Every entry in this file is a machine-learned estimate of what the listed functional would return, not a calculated or measured result. Some random noise has been added.

The binding energy (positive if they attract) (between neutral defects) that ML-DFT-HSE06 assigns to a missing nitrogen atom paired with a substitutional magnesium impurity at the boron site in c-boron nitride is 5.31 eV.
The table lists the ML-DFT-HSE06 binding energy E_b (> 0 is attractive) for neutral pair from neutral constituents for a Cl dopant on an O site adjacent to a Fe interstitial defect in monoclinic O2Zr as 0.19 eV.
Result for Cr on Ga's site next to interstitial Mo in zinc-blende GaSb (F-43m), ML-DFT-HSE06 level, binding energy Eb (energy released on pairing) for neutral defects: 1.6 eV.
What does ML-DFT-HSE06 give for the complex binding energy (neutral pair from neutral constituents, energy cost of separating the pair) of a vacancy of O next to Te on O's site in cubic Sc2O3 (Ia-3)? 2.7 eV.
Note that the ML-DFT-HSE06 binding energy of the complex for neutral defects (positive = bound) for the cobalt-nitrogen pair (Co_Al–N_i) in alpha-Al2O3 is 1.6 eV.
For an interstitial silver atom next to tin at the zinc position in cubic zinc telluride, the ML-DFT-HSE06 binding energy (positive if they attract) (between neutral defects) is about 1.0 eV.
In the ML-DFT-HSE06 description of the complex formed by a substitutional W impurity at the Ga site and H in an interstitial position in gallium antimonide, the binding energy (positive if they attract) (between neutral defects) is 1.6 eV.
